1. 1L-ZrNCl in contact with ZrTe2: ML-r2SCAN+rVV10 unrelaxed work of adhesion 0.21 J/m^2
2. 54.8SrO–37.6TeO2–7.5Al2O3 glass (mol%): an ML model of a learned potential ρ 4.35 g/cm³
3. Al4 As3 P1 (P-43m), Si(Al): an ML model of the study of a defect (r2SCAN, against HSE06's band edges, with one trapped carrier's self-interaction removed) (remark: further charges may be stable) ΔEf of the defect at midgap under optimal growth conditions for its formation 0.16 eV
4. Fe4 Ge7 Ta4(110) surface (I4/mmm): ML-r2SCAN meta-GGA surface energy γ 1.57 J/m^2
5. LiYF4 (112) (scheelite structure)–AgMg (110) interface: ML-r2SCAN+rVV10 with HSE06 band edges electron barrier height 3.00 eV
6. CrP2S7 bilayer: ML-r2SCAN+rVV10 (remark: this method failed a lab check) interfacial work of separation 0.222 J/m^2
7. TaAl3 on F-terminated diamond(110): ML-r2SCAN meta-GGA specific interface energy γi -3.44 J/m^2
8. Ca1 O6 Si1 Te1 (P6322): ML-r2SCAN meta-GGA bulk modulus B 132 GPa
9. Lu2RuO5 (C2/c): ML-r2SCAN meta-GGA me* 5.9 m_0
10. Sm2ScAlO6 (R-3): ML-r2SCAN meta-GGA ΔHf -3.68 eV/atom
11. Ba2 H1 Na1 O9 Si3 (P-1), V(Si): ML-HSE06 hybrid DFT (remark: further charges may be stable) (0/-) thermodynamic transition level above the valence band edge 2.46 eV
12. Mg2 N3 P1(100) surface (Cmc21): ML-RPBE adsorption energy of atomic nitrogen at the GGA-RPBE level 2.11 eV
13. Ag1 Bi1 Cs4 F12 Fe1 Tl1 (C2): ML-r2SCAN meta-GGA hole effective mass 1.74 m_0
14. CaSeO3 bilayer: ML-r2SCAN+rVV10 (remark: this method failed a lab check) interfacial work of separation 0.311 J/m^2
15. W84Si16 glass: ML-r2SCAN meta-GGA (remark: a learned potential made the glass; the modulus is about 15% above a fully relaxed glass's) tensile modulus 232 GPa
16. TeO3 (0001) with a SrMg2As2 (0001) overlayer: ML-r2SCAN+rVV10 (remark: this method failed a lab check) separation work 3.65 J/m^2
17. 1L-HfS2 in contact with HfTe2: ML-r2SCAN+rVV10 unrelaxed work of adhesion 0.22 J/m^2
18. amorphous As0.7Y0.3O1.6N0.4/GaN insulator-semiconductor interface: ML-r2SCAN with hybrid band edges (remark: a learned potential made the glass; this method failed a lab check) CBO (As0.7Y0.3O1.6N0.4 minus GaN) 1.59 eV
19. Mo4Cr4Re4Si23 (C2), temperature: 300: ML-r2SCAN meta-GGA isotope-pure κph at room temperature, averaged over directions (BTE, r2SCAN) 10.5 W m-1 K-1
20. NaZnSiO4 (Pnma): ML-r2SCAN+U ΔHf -2.16 eV/atom
21. Co3 Mn1 Ti2 (Cmmm): ML-r2SCAN meta-GGA plasma frequency ωp 3.52 eV
22. InAs/In0.625Al0.0625Ga0.3125As interface, coherently strained to (001)-oriented GaAs: ML-HSE06 with spin–orbit coupling (remark: this method failed a lab check) VBO (InAs − In0.625Al0.0625Ga0.3125As) 0.15 eV
23. 1L-Bi2Se3 in contact with Ru (11-20): ML-r2SCAN+rVV10 unrelaxed work of adhesion 5.01 J/m^2
24. Cd2 Mg1 Te3 (Imm2): ML-r2SCAN+rVV10 me* 0.140 m_0